Learned estimates of DFT results.

1. YTiPt6 in P4/mmm, (001) surface: ML-r2SCAN meta-GGA specific surface energy 1.97 J/m2
2. NbSm₄N₅ (010) in Fmmm: ML-r2SCAN meta-GGA specific surface energy 1.01 J/m2
3. VSeCl (011) in Pmmn: ML-r2SCAN+D4 specific surface energy 0.23 J/m2
4. FeW (101̄0) in P6₃/mmc: ML-r2SCAN meta-GGA specific surface energy 2.84 J/m2
5. Cs4Bi2S5 in Cm, (001) surface: ML-r2SCAN+rVV10 specific surface energy 0.23 J/m2
6. Zr₂GeO₆ (011̄1) in P321: ML-r2SCAN+U specific surface energy 1.27 J/m2
7. CaMgNiSi2 in I-4m2, (001) surface: ML-r2SCAN meta-GGA specific surface energy 1.28 J/m2
8. Ga₃Ti₃O (100) in Fd3̄m: ML-r2SCAN+rVV10 specific surface energy 1.80 J/m2
9. FeV₃P₆O₂₄ (31̄2̄1) in R3: ML-r2SCAN+U specific surface energy 0.88 J/m2
10. La₆GeI (001) in Pmmn: ML-r2SCAN meta-GGA specific surface energy 0.61 J/m2
11. C₁₃H₁₅Cl₂NO₂ (010) in P1̄: ML-r2SCAN+rVV10 specific surface energy 0.11 J/m2
12. Bi₂Hf₂N (0001) in P3̄m1: ML-r2SCAN meta-GGA specific surface energy 0.08 J/m2
13. BeBaPF (110) in P4/nmm: ML-r2SCAN meta-GGA specific surface energy 0.56 J/m2
14. SnPtLi₂ (110) in F4̄3m: ML-DFT (PBEsol) specific surface energy 0.98 J/m2
15. Al₃PdHf₂ (202̄1) in P6₃/mmc: ML-r2SCAN meta-GGA specific surface energy 1.93 J/m2
16. K₃As₄OBr₂I₄F₇ (111) in P1: ML-r2SCAN meta-GGA specific surface energy 0.08 J/m2
17. BeMnCaSi₂ (011) in P2₁/m: ML-r2SCAN meta-GGA specific surface energy 1.23 J/m2
18. InOsSc₂ (100) in P4/mmm: ML-r2SCAN meta-GGA specific surface energy 1.75 J/m2
19. W₂Hg₃Zn₉Se₁₄S₂ (110) in Pmn2₁: ML-r2SCAN meta-GGA specific surface energy 0.27 J/m2
20. Mg₃Sb₂ (001) in P1̄: ML-r2SCAN+rVV10 specific surface energy 0.49 J/m2
21. Au₆AgPt (111) in Pmm2: ML-r2SCAN meta-GGA specific surface energy 1.03 J/m2
22. PtMg₂Ra (021) in Cmcm: ML-r2SCAN+rVV10 specific surface energy 0.71 J/m2
23. Zn₂Cu₁₅Ca₂ (011̄5) in R3̄m: ML-r2SCAN meta-GGA specific surface energy 1.38 J/m2
24. Bi4GaS7 in Cm, (101) surface: ML-r2SCAN+rVV10 specific surface energy 0.33 J/m2